Formula & Space group & Functional & Remark & Estimated E$_{gap}$ [eV] \\
\hline
monoclinic Lu$_6$Ti$_3$Al$_2$ZnS$_{16}$ & C2, No. 5 & ML-HSE06 & - & 1.37 \\
orthorhombic LaY$_2$Zn$_6$IrPd$_2$ & Immm, No. 71 & ML-HSE06 & - & 0.00 \\
monoclinic Ca$_2$HgO$_2$I$_2$ & P2$_1$/c, No. 14 & ML-HSE06 & - & 3.73 \\
FeSbS4 & P21/c & ML-HSE06 & - & 1.02 \\
AcCeCs$_2$Te$_4$ & P2$_1$ & ML-HSE06 & - & 2.65 \\
Rb4ThW4O16 & P21/c & ML-HSE06 & - & 5.05 \\
rhombohedral Ca$_3$LaInS$_6$ & R$\bar{3}$c, No. 167 & ML-HSE06 & - & 3.24 \\
orthorhombic BiAlSiO$_5$ & Pbam, No. 55 & ML-HSE06 & - & 3.84 \\
monoclinic CsOsC$_3$O$_3$Cl$_3$ & P2$_1$/c, No. 14 & ML-HSE06 & - & 4.95 \\
trigonal Cu$_5$MoO$_4$ & P$\bar{3}$, No. 147 & ML-HSE06 & - & 0.00 \\
tetragonal BeCdS$_2$ & P$\bar{4}$m2, No. 115 & ML-GW (G₀W₀@r2SCAN) & - & 3.72 \\
CaSr5S6 & C2/m & ML-HSE06 & - & 3.42 \\
monoclinic MgMnP$_2$WO$_{10}$ & C2/c, No. 15 & ML-HSE06 & - & 2.90 \\
tetragonal GaTaF$_6$ & P4$_2$/mcm, No. 132 & ML-GW (G₀W₀@r2SCAN) & - & 7.48 \\
Mg2Al2O5 & Ima2 & ML-HSE06 & - & 5.40 \\
trigonal CaGaSnH & P3m1, No. 156 & ML-HSE06 & - & 0.77 \\
orthorhombic Rb$_2$AgP & Cmcm, No. 63 & ML-DD-r2SCANH with spin-orbit coupling & - & 2.16 \\
triclinic DyInSi$_3$P$_{24}$Au$_{13}$ & P$\bar{1}$, No. 2 & ML-HSE06 & 4f levels left out & 0.00 \\
orthorhombic C$_{14}$H$_{18}$N$_3$OP & Cmc2$_1$, No. 36 & ML-HSE06 & - & 4.42 \\
rhombohedral Rb$_2$PtU$_3$O$_{12}$ & R$\bar{3}$m, No. 166 & ML-HSE06 & - & 2.92 \\
GaMoO2 & P2/c & ML-HSE06 & - & 0.00 \\
trigonal Rb$_5$Ca$_3$Hg$_4$PdBr$_{21}$ & P$\bar{3}$, No. 147 & ML-HSE06 & - & 2.45 \\
Li3La7Fe2O16 & Cm & ML-HSE06 & - & 2.52 \\
monoclinic Sr$_5$NiNb$_{36}$O$_{96}$ & Pm, No. 6 & ML-G0W0 with spin-orbit coupling & - & 3.20 \\
orthorhombic Li$_2$CrF$_6$ & C222$_1$, No. 20 & ML-HSE06 & - & 3.12 \\
rhombohedral Rb$_6$OBr$_3$ & R$\bar{3}$c, No. 167 & ML-HSE06 & - & 0.03 \\
cubic Li$_2$CdGe & F$\bar{4}$3m, No. 216 & ML-HSE06 & - & 0.20 \\
K2SrPaS4 & P2/m & ML-G0W0 with spin-orbit coupling & - & 2.11 \\
tetragonal BaIn$_2$Te$_4$ & I$\bar{4}$2d, No. 122 & ML-HSEsol & - & 1.71 \\
monoclinic HfMgF$_6$ & P2/c, No. 13 & ML-HSE06 & - & 9.67 \\
monoclinic NaTl$_2$WF$_8$ & C2/m, No. 12 & ML-HSE06 & - & 1.94 \\
TiSn3Ge8Te12 & Cm & ML-HSE06 & - & 0.43 \\